crystal & method & remark & density [g/cm^3] \\
\hline
amorphous Si$_{0.67}$B$_{0.19}$Sr$_{0.14}$O$_{0.828}$N$_{0.625}$ & ML-r²SCAN+rVV10 & a learned potential made the glass & 2.84 \\
amorphous Zr$_{50}$Ti$_{40}$W$_{10}$ & ML-DFT (r2SCAN) & a learned potential made the glass & 6.87 \\